Machine-learning estimates for materials that may not exist

With ML-r2SCAN meta-GGA, we obtain for TiTaSbO₆ in P1 (at 300 kelvin) a phonon frequency below which 50% of the heat is carried of 47.8 cm^-1.

With ML-r2SCAN+U, we obtain for BiYTeO₆ in P3̄1c (at 300 kelvin) a phonon frequency below which 50% of the heat is carried of 57.3 cm^-1.

Calculations on Rb₂Ca₃CoB₆S₁₄ in P1̄ (at 300 kelvin) with ML-r2SCAN meta-GGA yield a phonon frequency below which 50% of the heat is carried of 36.9 cm^-1.

With ML-r2SCAN meta-GGA, we obtain for YV₃Cr₂O₁₂ in Amm2 (at 300 kelvin) a phonon frequency below which 50% of the heat is carried of 71.9 cm^-1.

With ML-r2SCAN meta-GGA, we obtain for RbCa4P2N7 in Cm (at 300 K) a phonon frequency below which 50% of the heat is carried of 70.6 cm^-1.

Calculations on Ca2OTe in I-42d (at 300 K) with ML-r2SCAN meta-GGA yield a phonon frequency below which 50% of the heat is carried of 46.4 cm^-1.

Calculations on Li2Fe(SeO4)2 in P21/c (at 300 K) with ML-r2SCAN+U yield a phonon frequency below which 50% of the heat is carried of 52.8 cm^-1.

With ML-r2SCAN+rVV10, we obtain for Mn₂Al₃FeAg₆Se₁₂ in P2 (at 300 kelvin) a phonon frequency below which 50% of the heat is carried of 19.4 cm^-1.

Calculations on RaCrTeO₆ in C2 (at 300 kelvin) with ML-r2SCAN meta-GGA yield a phonon frequency below which 50% of the heat is carried of 52.1 cm^-1.

Calculations on Sr₃GaInO₆ in R3̄c (at 300 kelvin) with ML-r2SCAN meta-GGA yield a phonon frequency below which 50% of the heat is carried of 63.5 cm^-1.

Calculations on MgInSiN₃ in Cc (at 300 kelvin) with ML-r2SCAN meta-GGA yield a phonon frequency below which 50% of the heat is carried of 65.4 cm^-1.

With ML-r2SCAN meta-GGA, we obtain for Ir₃AlVS₇ in P3̄1m (at 300 kelvin) a phonon frequency below which 50% of the heat is carried of 55.1 cm^-1.

With ML-r2SCAN+rVV10, we obtain for LiP7 in Pbcm (at 300 K) a phonon frequency below which 50% of the heat is carried of 77.1 cm^-1.

Calculations on Ca₅Fe₃O₁₂Cl in P6₃ (at 300 kelvin) with ML-r2SCAN+U yield a phonon frequency below which 50% of the heat is carried of 54.9 cm^-1.

Calculations on Ca2InVO6 in P21/c (at 300 K) with ML-r2SCAN meta-GGA yield a phonon frequency below which 50% of the heat is carried of 71.9 cm^-1.

Calculations on RbNa₂TaP₈ in P1̄ (at 300 kelvin) with ML-r2SCAN+rVV10 yield a phonon frequency below which 50% of the heat is carried of 32.1 cm^-1.

Calculations on Zr₃ZnSO₉ in P321 (at 300 kelvin) with ML-r2SCAN meta-GGA yield a phonon frequency below which 50% of the heat is carried of 56.7 cm^-1.

With ML-r2SCAN meta-GGA, we obtain for ordered Sc₂Se₂.₅Te₀.₅ in C2/m (at 300 kelvin) a phonon frequency below which 50% of the heat is carried of 45.8 cm^-1.

Calculations on Tl2S2 in P63/mmc (at 300 K) with ML-r2SCAN+rVV10 yield a phonon frequency below which 50% of the heat is carried of 32.9 cm^-1.

With ML-r2SCAN meta-GGA, we obtain for Sr₂₃SnNb₄O₃₂ in Cm (at 300 kelvin) a phonon frequency below which 50% of the heat is carried of 43.4 cm^-1.

With ML-r2SCAN meta-GGA, we obtain for K₂ZrW₃O₁₂ in Amm2 (at 300 kelvin) a phonon frequency below which 50% of the heat is carried of 107 cm^-1.

Calculations on Sr₂AgZnF₈ in P2/c (at 300 kelvin) with ML-r2SCAN meta-GGA yield a phonon frequency below which 50% of the heat is carried of 44.0 cm^-1.

Calculations on LiZnCr(PO₄)₂ in P3 (at 300 kelvin) with ML-r2SCAN+U yield a phonon frequency below which 50% of the heat is carried of 58.2 cm^-1.

With ML-r2SCAN meta-GGA, we obtain for TiBTeS₃ in C2 (at 300 kelvin) a phonon frequency below which 50% of the heat is carried of 45.6 cm^-1.

Calculations on Zn₂Mn₃O₈ in C2/m (at 300 kelvin) with ML-r2SCAN+U yield a phonon frequency below which 50% of the heat is carried of 70.2 cm^-1.

With ML-r2SCAN meta-GGA, we obtain for RbSbO₃ in P1̄ (at 300 kelvin) a phonon frequency below which 50% of the heat is carried of 54.9 cm^-1.

Calculations on Ti3Zn3Ag6S8O4 in Aea2 (at 300 K) with ML-r2SCAN meta-GGA yield a phonon frequency below which 50% of the heat is carried of 38.9 cm^-1.

With ML-r2SCAN+U, we obtain for MgTiF₅ in C2/c (at 300 kelvin) a phonon frequency below which 50% of the heat is carried of 101 cm^-1.

With ML-r2SCAN meta-GGA, we obtain for Al₅P₃S₃ in Pmm2 (at 300 kelvin) a phonon frequency below which 50% of the heat is carried of 76.8 cm^-1.

Calculations on wurtzite boron antimonide (at 300 kelvin) with ML-r2SCAN meta-GGA yield a phonon frequency below which 50% of the heat is carried of 96 cm^-1.

Calculations on mercuric chloride in P4₂/nmc (at 300 kelvin) with ML-r2SCAN+rVV10 yield a phonon frequency below which 50% of the heat is carried of 35.6 cm^-1.

Calculations on BaCrPuO₆ in C2 (at 300 kelvin) with ML-r2SCAN meta-GGA yield a phonon frequency below which 50% of the heat is carried of 44.3 cm^-1.